# Estimates from a network trained on simulations for materials that may not exist (not calculations)

When K₁₆Ta₂ON₈ (#148) is calculated with ML-DFT-r2SCAN (remark: without LO-TO splitting), the top zone-centre optical mode is 749 cm⁻¹.
We ran ML-HSE06, on the structure from r²SCAN+U on Ba2Mn(OH)6 (P21/c) and found that its high-frequency dielectric constant is 2.9.
We ran ML-r²SCAN+rVV10 on Ca₉Cr₂WO₁₈ (021) (#21) and found that its surface energy σ is 0.8 J m-2.
We ran ML-DFT-r2SCAN on Co₅₄Ni₂₆B₂₀ metallic glass (remark: a learned potential made the glass; the modulus is about 15% above a fully relaxed glass's) and found that its Young's modulus E is 162 GPa.